About these data: all values are estimated by a machine-learned model of the named method and are neither calculated nor measured. Some random noise has been added.

The ML-HSE06 prediction for the complex binding energy (energy released on pairing) for neutral pair from neutral constituents of a pair made of a lithium substitutional on zinc and an interstitial vanadium atom in zinc oxide ZnO is 4.87 eV.
Note on Si<sub>As</sub>-O<sub>i</sub> in zinc-blende BAs: complex binding energy for neutral pair from neutral constituents (energy released on pairing) with ML-HSE06 is 1.84 eV.
Using ML-HSE06, we find that the pair binding energy (positive if bound) for neutral pair from neutral constituents for a Co interstitial defect neighboring Ti at the Sn position in rutile tin dioxide (P4₂/mnm, #136) is about 0.9 eV.
The ML-HSE06 value of the E_b for neutral defects (isolated defects minus complex) for substitutional strontium on the hafnium site paired with substitutional bismuth on the hafnium site (SrHf–BiHf) in tetragonal hafnium(IV) silicate (HfSiO4) (I41/amd, No. 141) is about 5.2 eV.
Density functional theory with ML-HSE06 puts the binding energy (neutral pair relative to its separate neutral parts, positive if bound) for one Na atom in place of a host W atom with the Pd_W substitutional defect as its nearest neighbour in WSe₂ monolayer at 1.4 eV.
In the case of a substitutional vanadium impurity at the lanthanum site adjacent to a substitutional aluminum impurity at the lanthanum site in A-La2O3, the pair binding energy (neutral defects, positive means attraction) from ML-HSE06 is about 0.8 eV.
Modelling Te on O's site next to interstitial W in α-Al2O3 (R-3c) with ML-HSE06, one finds that the binding energy (positive if they attract) (between neutral defects) is 0.3 eV.
The ML-HSE06 data give the binding energy (positive if they attract) (between neutral defects) for a pair made of a H interstitial defect and a Re dopant on a Sr site in tetragonal STO (I4/mcm) as about 1.8 eV.
The ML-HSE06 value of the binding energy (positive if they attract) (between neutral defects) for a defect pair of arsenic incorporated on the oxygen sublattice and scandium at an interstitial site in monoclinic hafnium(IV) oxide is about 3.6 eV.
Question: For the Co$_\text{i}$-Be$_\text{Y}$ associate in cubic Y$_2$O$_3$ (Ia$\bar{3}$), what is the pairing energy (neutral defects, energy released on pairing) in ML-HSE06? Answer: 5.8 eV.
The binding energy of the complex for neutral pair from neutral constituents (positive = bound) for As on Hf's site next to Ba on Zr's site in HfZrO4 (Pc, an ordered alloy), according to ML-HSE06, is 4.5 eV.
In the case of the B–Te complex (B_i–Te_O) in tetragonal strontium titanate (I4/mcm, #140), the E_bind (neutral pair from neutral constituents, > 0 is attractive) from ML-HSE06 is -0.3 eV.
Our ML-HSE06 estimate of the binding energy Eb (positive means attraction) for neutral pair from neutral constituents for a Zn–Mn defect pair (Zn(i)–Mn(i)) in zinc-blende ZnTe is 1.04 eV.
Question: For C on Al's site next to H on As's site in zinc-blende AlAs (F-43m), what is the binding energy E_b (neutral defects, positive = bound) in ML-HSE06? Answer: about 1.89 eV.
Estimated binding energy (positive if they attract) (between neutral defects) for Li on In's site next to interstitial H in zinc-blende InP (F-43m) (ML-HSE06): 2.1 eV.
In this work, the binding energy Eb for neutral defects (positive means attraction) for a substitutional Si impurity at the P site paired with a substitutional vanadium impurity at the In site in zinc-blende InP (F-43m) at the ML-HSE06 level is 1.1 eV.
